Surrogate-model predictions

| formula | case | method | remark | (-2/-1) level's depth below the conduction band minimum [eV] |
|---|---|---|---|---|
| AlN (aluminum nitride) | O_i–Li_Al complex | ML-predicted HSE06 hybrid DFT | shallow levels aren't counted | 3.37 |